## Sr₂Y₂Sc₆Tl₂Al₂O₃ (#139)
ML-r2SCAN results
volume: 21.3 Å³ per atom

## SrSc₆Zn₄Ni₂Ir (#123)
ML-r2SCAN results
volume: 18.9 Å³ per atom